Estimated by a model fitted to DFT

| compound | case | functional | remark | result |
|---|---|---|---|---|
| m-HfO2 | Lu_Hf-V_Hf complex | ML-HSE06 | - | binding energy associated with Lu_Hf(-1) + v_Hf(-4) → Lu_Hf–v_Hf(-5) -0.67 eV |
| 4H-SiC | B on C's site next to Sn on Si's site | ML-predicted HSE06 | - | association energy for B_C(0) + Sn_Si(0) → B_C–Sn_Si(0) 0.44 eV |
| monoclinic ZrO2 | Nb on Zr's site next to W on Zr's site | ML-HSE06 | shallow levels aren't counted | ε(0/-1) − E_V 4.42 eV |